Rough figures, taken from calculations and perturbed at random

[approximate HSE06] 4H-SiC, substitutional Al on the Si site directly beside a single C vacancy: stabilization energy of the pair in Al_Si(-1) + v_C(0) → Al_Si–v_C(-1) = 0.53 eV
[approximate HSE06] α-quartz SiO2 [P3221], C at an O site paired with a F atom at an interstitial site (remark: C_O–F_i can rearrange into a lower defect; F_i can rearrange into a lower defect): neutral-state association energy = 4.12 eV
[approximate r2SCAN] InGaZnO4 [P2/m], interstitially diffusing S carrying total charge +2, ordered crystalline: migration barrier (along [0 1 0]) = 1.96 eV
[approximate HSE06] ZnS, interstitial Hf atom in charge state +2, zinc-blende: rate-limiting migration barrier (in all three dimensions) = 0.35 eV
[approximate HSE06] InP [F-43m], Si migration by the interstitial mechanism, zinc-blende, charge +2: rate-limiting migration barrier (in all three dimensions) = 1.92 eV
[approximate HSE06] α-Al2O3, Y occupying one Al site directly beside Ge substituting for Al: binding energy (positive if they attract) (Fermi level at mid-gap) = 0.09 eV
[approximate HSE06] MoS2 [P63/mmc], interstitial Ar atom [0], bulk 2H (remark: r2SCAN's barrier changed by -0.35 eV from the smaller supercell to the larger, so it may not be converged in the cell's size): migration barrier (within the (0 0 1) plane) = 1.8 eV
[approximate HSE06] HfZrO4 [Pc], C on O's site next to F on O's site, an ordered alloy: ε(+1/-1) − E_V = 2.74 eV
[approximate r2SCAN] CaF2, -1 state of Al on the Ca site paired with a Ca vacancy, fluorite-type: activation energy for migration (in all three dimensions) = 1.62 eV
[approximate HSE06] cuprite Cu2O, H interstitial immediately neighbouring H at an interstitial site (remark: the host may rearrange around H_i–H_i(-2)): 0/-2 thermodynamic level below the CBM = 0.03 eV
[approximate HSE06] zinc-blende SiGe [F-43m], complex of Sn on the Ge site and a V_Si vacancy, an ordered alloy (remark: Sn_Ge(0) can rearrange into a lower defect): fixed-charge binding energy for Sn_Ge(0) + v_Si(-1) → Sn_Ge–v_Si(-1) = 0.39 eV
[approximate HSE06] m-HfO2, one Si atom in place of a host Hf atom and an empty O lattice site side by side: binding energy (positive if they attract) (Si_Hf(0) + v_O(0) → Si_Hf–v_O(0)) = 1.33 eV